| Compound | Theory | Remark | Elastic modulus [GPa] |
|---|---|---|---|
| amorphous Si43C30Cu11Hf16 at 2.307 g/cm³ | ML-r2SCAN+rVV10 | a learned potential made the glass | 154 |
| amorphous Zn50Ge28W22 oxide | ML-r2SCAN+rVV10 | a learned potential made the glass | 63 |
| glassy silicon tungsten oxynitride (Si0.73W0.27O1.513N0.504) | ML-r2SCAN+rVV10 | a learned potential made the glass | 89 |
| glassy silicon aluminum oxynitride (Si0.93Al0.07O1.196N0.513) | ML-r2SCAN+rVV10 | a learned potential made the glass | 121 |
| glassy Te0.67S0.22Si0.11 | ML-r2SCAN+rVV10 | a learned potential made the glass | 17.6 |
| melt-quenched amorphous Ta0.78B0.22 | ML-r2SCAN | a learned potential made the glass; the modulus is about 15% above a fully relaxed glass's | 194 |
| glassy Zr0.52La0.38Si0.1O1.81 | ML-r2SCAN+rVV10 | a learned potential made the glass | 104 |
| glassy Sn0.5Zr0.28In0.22O1.89 | ML-r2SCAN+rVV10 | a learned potential made the glass | 126 |
| amorphous Ti53Ni29Si10Co8 | ML-r2SCAN | a learned potential made the glass; the modulus is about 15% above a fully relaxed glass's | 121 |
| glassy ScInYOx (Sc:In:Y = 41:33:26) | ML-r2SCAN+rVV10 | a learned potential made the glass | 119 |
| amorphous La82Si18 oxide | ML-r2SCAN+rVV10 | a learned potential made the glass | 78 |
| glassy B0.45Fe0.28Ni0.27 | ML-r2SCAN | a learned potential made the glass; the modulus is about 15% above a fully relaxed glass's | 200 |